Ta2Al4Cd4TeO18 (P-1) by ML-DFT-r2SCAN -> estimated band-gap energy 3.1 eV
amorphous S27Zr42Se31 by ML-r2SCAN with HSE06's shift (remark: a learned potential made the glass; this method failed a lab check) -> estimated band gap energy by the Tauc method 2.5 eV
Cu with Mg in solid solution (600 K) by ML-DFT-r2SCAN -> GB segregation free energy -0.5 eV
In4Sb3S (I4/mmm), (100) surface by ML-r2SCAN+rVV10 -> E_vac − E_F 4.4 eV
monoclinic SrAl2Br8 (No. 13), Sr vacancy by ML-r2SCAN+rVV10 with HSE06 band edges (remark: further charges may be stable) -> donor level (+1/0) above E_v 0.6 eV
amorphous Mo38B36Al26 by ML-DFT-r2SCAN (remark: a learned potential made the glass) -> mass density ρ_m 6.5 g/cm³
Y5Ge3 on a SiGe(001) substrate by ML-r2SCAN with HSE06 band edges (remark: this method failed a lab check) -> Schottky barrier height for electrons 0.3 eV
monolayer arsenene on NiAl(110) by ML-r2SCAN+rVV10 with HSE06 band edges (remark: this method failed a lab check) -> Schottky barrier height for electrons 0.7 eV
junction between Ba0.5Pb0.5Hf0.5Sn0.5O3 and potassium niobate (substrate: Ba0.5Pb0.5SnO3(001)) by an ML model of a dielectric-dependent hybrid with spin–orbit coupling (remark: this method failed a lab check) -> valence band step from KNbO3 to Ba0.5Pb0.5Hf0.5Sn0.5O3 0.0 eV
ZnGa3Ge5Rh (C2/m) by ML-DFT-r2SCAN -> ρ(300 K) 67 μΩ cm
Ca5Rh4Zn (P1) by ML-DFT-r2SCAN -> rigidity modulus 24 GPa
monoclinic BiS2 (No. 12), Bi-site Ga by an ML model of the study of a defect (r2SCAN+rVV10, against HSE06's band edges) (remark: further charges may be stable) -> ΔE_f of the defect at midgap under optimal growth conditions for its formation 1.2 eV
amorphous Si36Ca33Ni31 oxide by ML-r2SCAN+rVV10 (remark: a learned potential made the glass) -> formation energy -2.8 eV atom⁻¹
orthorhombic Na5V3F14 (No. 66) by ML-r2SCAN+U -> effective mass of electrons 48 m_e
IrWPt metallic glass (atomic ratio Ir:W:Pt = 58:34:8) by ML-DFT-r2SCAN (remark: a learned potential made the glass) -> mass density ρ_m 16.0 g/cm³
a-Al29.9Hf8.4O61.7 by ML-r2SCAN with HSE06's shift (remark: a learned potential made the glass; this method failed a lab check) -> estimated band gap energy by the Tauc method 5.9 eV